Machine-learning estimates, not calculations

Q: What does ML-r²SCAN+rVV10 give for the SiO2(101) (α-cristobalite type)–AgMg(110) interface (remark: this method failed a lab check: a work of adhesion's change between two substrates)?
A: The work of separation (WoS) is 0.3 J m-2.

Q: What does ML-r²SCAN+rVV10 give for Pm-3n Nb3Pt(111) on Pmn2_1 TaIrTe4(001)?
A: The work of interfacial separation is 2.2 J m-2.

Task: estimate the ML-r²SCAN+rVV10 result for P-4m2 Ga2AsP(112) [zincblende (110)] on R-3c LaAlO3(01-12).
Answer: work of interfacial separation 1.3 J m-2

Task: estimate the ML-r²SCAN+rVV10 result for Fm-3m KCl(110) on Ama2 Sr2GeSe4(100).
Answer: work of interfacial separation 0.5 J m-2

Q: What does ML-r²SCAN+rVV10 give for P-3m1 Ta2C(0001) on Pna2_1 ZnSiN2(010) (remark: this method failed a lab check: work of separation)?
A: The work of interfacial separation is 3.4 J m-2.

Q: What does ML-r²SCAN+rVV10 give for P-62m Pd2Si(10-10) on I4/m Nb5Se4(100)?
A: The work of interfacial separation is 1.1 J m-2.

Q: What does ML-r²SCAN+rVV10 give for Ima2 Ba2In2O5(100) on R-3m NaRhO2(10-14)?
A: The work of interfacial separation is 1.7 J m-2.

Task: estimate the ML-r²SCAN+rVV10 result for C2/m CuAl(11-2) on P6/mmm HfB2(10-11).
Answer: work of interfacial separation 3.3 J m-2

Task: estimate the ML-r²SCAN+rVV10 result for Fm-3m AgCl(100) on P6_3mc MgTe(10-10).
Answer: work of interfacial separation 0.7 J m-2

Q: What does ML-r²SCAN+rVV10 give for Sr(111) on LaAlO3(10−14) (rhombohedral perovskite structure) (remark: this method failed a lab check: a work of adhesion's change between two substrates)?
A: The work of separation (WoS) is 1 J m-2.

Task: estimate the ML-r²SCAN+rVV10 result for P-43m Cu3VS4(110) on Pbcn Rh2O3(100).
Answer: work of interfacial separation 1.1 J m-2

Q: What does ML-r²SCAN+rVV10 give for P4_12_12 TeO2(101) on P2/c ZnWO4(010)?
A: The work of interfacial separation is 0.6 J m-2.

Q: What does ML-r²SCAN+rVV10 give for I4/mmm TiGa3(112) on P-3m1 BaMg2P2(0001) (remark: this method failed a lab check: work of separation)?
A: The work of interfacial separation is 1.2 J m-2.

Task: estimate the ML-r²SCAN+rVV10 result for I41/amd YSi2(001) on R-3m Ti8C5(01-12).
Answer: work of interfacial separation 2.9 J m-2

Q: What does ML-r²SCAN+rVV10 give for Fm-3m Pd(111) on I4_1/amd Zr9S2(001)?
A: The work of interfacial separation is 4.9 J m-2.

Q: What does ML-r²SCAN+rVV10 give for Pm-3m Fe4N(111) on Fm-3m Rh2P(111)?
A: The work of interfacial separation is 3.7 J m-2.